compound & symmetry & functional & percentage of solar radiation absorbed by an opaque slab [%] \\
\hline
ordered Mg0.5Zn1.5In4Ge2Ir & P-4m2 & ML-r²SCAN & 34.8 \\
Ba2Mg12Ga5 & R-3m & ML-r²SCAN & 25.5 \\
ordered Ca2Cu4Si1.5Ge1.5Sb & Fmm2 & ML-r²SCAN & 47.9 \\
La2Cd4Ge3P & P4mm & ML-r²SCAN & 46.9 \\
Nb6Te5O & C2/m & ML-r²SCAN & 50.6 \\
Y6As2P3S & P4/nmm & ML-r²SCAN & 65.0 \\
MgAu4 & Immm & ML-r²SCAN & 22.1 \\
Tb3Mg3Al2Pd3N12 & Pmmm & ML-r²SCAN & 68.3 \\
Sc8Zn12PtRh3 & R-3m & ML-r²SCAN & 38.9 \\
Ba2PdMg3 & Pmm2 & ML-r²SCAN & 34.0 \\
Mn5Cu5Sn4 & R3 & ML-r²SCAN & 41.0 \\
LaRu2Ga3 & Cmcm & ML-r²SCAN & 40.8 \\
ZrCoGa & P-62m & ML-r²SCAN & 45.8 \\
Zr8Th3Pd2N3 & P-3m1 & ML-r²SCAN & 40.0 \\
Ni2Rh5Au5 & C2/m & ML-r²SCAN & 27.0 \\
MgRh2Sn & P4/mmm & ML-r²SCAN & 45.6 \\
NbCaGaSi & Amm2 & ML-r²SCAN & 51.3 \\
BaLa2Te3 & P-3m1 & ML-r²SCAN+rVV10 & 63.6 \\
ZnInGa5 & P4/mmm & ML-r²SCAN & 11.3 \\
ordered NiGa0.8Al0.2 & P4/mmm & ML-r²SCAN & 38.5 \\
Nb4GeC2 & Cmcm & ML-r²SCAN & 41.4 \\
Ni6OGe & P-6m2 & ML-r²SCAN & 38.0 \\
ordered CuTe0.5Se0.25S1.25 & R32 & ML-r²SCAN+rVV10 & 60.2 \\
ZrPtAg & Cmcm & ML-r²SCAN & 50.2 \\